Crystal & Space group & Case & Functional & Remark & (+/0) donor level above the valence band [eV] \\
\hline
Cu2MoO4 & Fddd & interstitial H & ML-DD-RSH-CAM & further charges may be stable & 1.4 \\
BiHgSe2 & Pmc21 & Sm on Hg's site & ML-r2SCAN+rVV10 with HSE06 band edges & further charges may be stable; 4f levels left out & 1.1 \\
triclinic Hf$_{7}$SiO$_{16}$ & P1 & missing O atom (VO) & ML-r2SCAN with HSE06 band edges & further charges may be stable & 4.3 \\
AgCuZnSnTe4 & I-4 & Bi on Sn's site & ML-r2SCAN+rVV10 with HSE06 band edges & further charges may be stable & 0.1 \\
rhombohedral Bi$_{2}$TeS$_{2}$ & R3m & H interstitial (H$_{i}$) & ML-hybrid DFT (HSE06) & further charges may be stable & 1.2 \\
GeWO5 & I4/mmm & Si on W's site & ML-hybrid DFT (HSE06) & further charges may be stable & 1.1 \\
monoclinic NpCrSe$_{4}$ & P2/m & Sb-on-Np substitution (SbNp) & ML-hybrid DFT (HSE06) & further charges may be stable & 0.5 \\
triclinic Ti$_{3}$Ba$_{4}$O$_{10}$ & P-1 & C-on-O substitution (CO) & ML-r2SCAN with HSE06 band edges & further charges may be stable & 2.8 \\